Y3Pt4Ag2 (C2/m) by ML-r²SCAN → plasma frequency 3.79 eV
rhombohedral ZnSnF6(01-12) contacted by rhombohedral Pd20Te7(01-12) by ML-r2SCAN+rVV10 with HSE06 band edges (remark: this method failed a lab check) → electron barrier 0.35 eV
amorphous H47B27Si26 at 2.020 g/cm³ by ML-r2SCAN+rVV10 (remark: a learned potential made the glass) → Young's modulus 97 GPa
1L-MoSe2 contacted by 1T-TaS2 by ML-r2SCAN+rVV10 with HSE06 band edges (remark: this method failed a lab check) → electron barrier 1.27 eV